trigonal IrMn2O6 (space group P-31m, trigonal), neutral V_Ir, iridium chemical potential at its upper limit; ML-r²SCAN+U; formation energy: 5.25 eV
orthorhombic calcium selenite (space group Pnma, orthorhombic), neutral V_Ca, calcium chemical potential at its upper limit; ML-DFT-r2SCAN; formation energy: 10.27 eV